ML-r2SCAN+rVV10 gives monoclinic Si11H11F3O4 (space group No. 5) an electron effective mass of 1.96 m_0.
ML-r2SCAN+rVV10 gives monoclinic KHMoO5·H2O (space group No. 15) an electron effective mass of 9.3 m_0.
ML-r²SCAN predicts that monoclinic Cd2Mg3Li2SiTe7Se (space group No. 15) has an electron effective mass of 0.40 m_0.
ML-r2SCAN+rVV10 predicts that tetragonal Mg4Te3S (space group No. 121) has an electron effective mass of 0.243 m_0.
ML-r2SCAN+rVV10 predicts that BaCa2PbCl8 (space group P2/m) has an electron effective mass of 1.43 m_0.
ML-r2SCAN+U+rVV10 predicts that trigonal TcHfI2Br2 (space group No. 156) has an electron effective mass of 1.94 m_0.
ML-r²SCAN gives Ti3Pt4As4 (space group I-42m) an electron effective mass of 0.73 m_0.
ML-r2SCAN+rVV10 predicts that trigonal Y2CClF (space group No. 156) has an electron effective mass of 0.58 m_0.
ML-r2SCAN+rVV10 gives triclinic C14H14BrF3O2 (space group No. 2) an electron effective mass of 7.5 m_0.
ML-r2SCAN+U+rVV10 gives trigonal Mn2SnF6 (manganese tin fluoride) (space group No. 162) an electron effective mass of 0.74 m_0.
ML-r²SCAN predicts that orthorhombic Li6Zn3Ta2O11 (lithium zinc tantalum oxide) (space group No. 51) has an electron effective mass of 0.74 m_0.
ML-r²SCAN gives Li3SnSb3Te7 (space group R3) an electron effective mass of 0.29 m_0.